Rough figures, taken from calculations and perturbed at random.

The upper-bound estimate of the three-dimensional migration energy barrier obtained with approximate DFT-r2SCAN for H_i migration in Si3N4 (No. 176, β-phase, singly negative) is 2.1 eV.
Question: For Zr_i migration in AlN (aluminum nitride) (net charge +4) (remark: In r2SCAN a form with the displaced host atom further from the guest, or the host further rearranged, lies up to 0.6 eV below the lowest compact form), what is the upper-bound estimate of the three-dimensional migration energy barrier in approximate DFT-r2SCAN? Answer: about 1.9 eV.
The short answer is that the approximate DFT-r2SCAN activation barrier for migration along the (0 0 1) plane (upper bound) for Co_i migration in InGaZnO4 (indium gallium zinc oxide) (No. 10, ordered crystalline, doubly positive, unpaired electrons: 3) is 0.96 eV.
System: N_i migration in MoS2 (molybdenum sulfide) (No. 194, bulk 2H, singly negative); functional: approximate DFT-r2SCAN; upper-bound estimate of the three-dimensional migration energy barrier: about 3.0 eV.
At the approximate DFT-r2SCAN level, the upper-bound estimate of the three-dimensional migration energy barrier for Ga migration by the interstitial mechanism in HfZrO4 (Pc, ordered ferroelectric, charge +1) is about 2.06 eV.
Modelling Ar_i migration in Al2O3 (aluminum oxide) (No. 12, θ-phase, net charge 0) with approximate DFT-r2SCAN, one finds that the activation barrier for migration along the (1 0 0) plane (upper bound) is about 2.8 eV.
For the upper-bound estimate of the three-dimensional migration energy barrier for Cl migration by the vacancy mechanism in SnO (P4/nmm, tetragonal, on O's site, paired with a vacancy of O, charge +1), the approximate DFT-r2SCAN value is 3.06 eV.
If you need the upper-bound estimate of the three-dimensional migration energy barrier for As_i migration in ZrSiO4 (No. 141, zircon-type, triply positive), approximate DFT-r2SCAN gives 1.68 eV.
The short answer is that the approximate DFT-r2SCAN upper-bound estimate of the three-dimensional migration energy barrier for Ru_i migration in ZrSiO4 (No. 141, zircon-type, singly positive, unpaired electrons: 1) (remark: If the spin changes on the way, to 3 unpaired electrons, the barrier in r2SCAN could be as low as 1.00 eV; If the spin changes on the way, to 3 unpaired electrons, the barrier in HSE06 could be as low as 1.02 eV) is 3.2 eV.
In the approximate DFT-r2SCAN description of H_i migration in SnO2 (tin oxide) (No. 136, rutile, singly positive), the upper-bound estimate of the three-dimensional migration energy barrier is about 1.77 eV.
With exchange and correlation described by approximate DFT-r2SCAN, the upper-bound estimate of the three-dimensional migration energy barrier for Br migration by the interstitial mechanism in HfO2 (P21/c, monoclinic, charge -1) (remark: The r2SCAN search in 240 sites also met a path whose top is at only about 1.2 eV) is 2.96 eV.
Within approximate DFT-r2SCAN, the upper-bound estimate of the three-dimensional migration energy barrier for Ar migration by the interstitial mechanism in SrTiO3 (I4/mcm, tetragonal, charge 0) comes to 1.33 eV.
With exchange and correlation described by approximate DFT-r2SCAN, the upper-bound estimate of the three-dimensional migration energy barrier for Mg migration by the vacancy mechanism in TiO2 (I41/amd, anatase, on Ti's site, paired with a vacancy of Ti, charge -6) (remark: The guest and the vacancy have formal charges of one sign, so they may repel, and be kept together only by the definition) is about 2.56 eV.
Approximate DFT-r2SCAN upper-bound estimate of the three-dimensional migration energy barrier for Al_i migration in GeO2 (No. 136, rutile, triply positive): 1.3 eV.
We consider vacancy-mediated nickel diffusion on the titanium sublattice in Ti (No. 194, hcp), for which the approximate DFT-r2SCAN upper-bound estimate of the three-dimensional migration energy barrier is about 1.2 eV.
The entry for vacancy-mediated sulfur diffusion on the oxygen sublattice in SnO (tin oxide) (No. 129, tetragonal, net charge 0) (remark: The lowest form's or the saddle's largest moves, in the smaller cell and then in HSE06, add up to over 0.8 Å, so HSE06's value is less sure) records the approximate DFT-r2SCAN upper-bound estimate of the three-dimensional migration energy barrier as 2.6 eV.
